Estimates from a network trained on simulations for possibly hypothetical materials:

compound; symmetry; case; functional; remark; result
Sr5Pt2Se; P1; -; ML-r2SCAN meta-GGA; -; shear modulus G 15 GPa
Lu3W on top of HfSiO4; -; -; ML-r2SCAN meta-GGA; "a learned potential made the glass; this method failed a lab check"; eWF 3.7 eV
orthorhombic BaNi5As2; Immm; -; ML-r2SCAN meta-GGA; -; shear modulus G 43 GPa
monoclinic W2PdAu3; C2/m; -; ML-r2SCAN meta-GGA; -; shear modulus G 57 GPa
rhombohedral CdInAsS; R3m; Y-on-Cd substitution, under the most favorable growth conditions for the defect; ML-r2SCAN+rVV10 with HSE06 band edges; further charges may be stable; defect formation energy E^f for a mid-gap Fermi level 1.1 eV
cubic Cu6ZnSe8; Fm-3m; Cu_Zn + Zn_Cu antisite pair, charge: 0; ML-r2SCAN meta-GGA; -; formation energy of a close antisite pair 0.5 eV
monoclinic Zr4CP3; C2/m; -; ML-r2SCAN meta-GGA; -; estimated VBM–CBM gap 0.0 eV
Ge0.1As0.43Se0.42S0.05 glass; -; -; an ML model of a learned potential; -; density 4.1 g cm⁻³